# A fitted model's guesses for materials that may not exist (not first-principles results)

Formula	Space group	Theory	Lowest plasmon energy [eV]
W₁₂Zn₃In	Pmna, #53	ML-DFT-r2SCAN	20.5
BiGeTe₂	Cmcm, #63	ML-r2SCAN+rVV10	15.1
SrPtAl₃	I4mm, #107	ML-DFT-r2SCAN	13.5
CaBi₂Se₂	R3̄m, #166	ML-DFT-r2SCAN	10.6
LaNiPd₆	P1, #1	ML-DFT-r2SCAN	8.9
CaPt₂SnSb	P2₁/m, #11	ML-DFT-r2SCAN	13.3
Zn₂Sn₄SbPb₈	R3̄m, #166	ML-r2SCAN+rVV10	12.5
La2Mg4IrGa	Amm2	ML-DFT-r2SCAN	11.9